Estimates for ideal, clean interfaces

We ran ML-estimated r2SCAN+rVV10 on NbRu (111) with a niobium (110) overlayer and found that its W_sep is 4.7 J/m^2.

We ran ML-estimated r2SCAN+rVV10 on YZn (110) with a titanium diboride (10-12) overlayer and found that its W_sep is 3.2 J/m^2.